Calculated results with some random noise added

crystal; symmetry; system; theory; remark; ε(6+/5+) − Ev [eV]
monoclinic HfO2; P21/c; N on O's site next to interstitial H; approximate HSE06; "the host may rearrange around N_O–H_i(+6); N_O–H_i(+6) may not be converged; the host may rearrange around N_O–H_i(+5); N_O–H_i(+5) may not be converged"; 0.12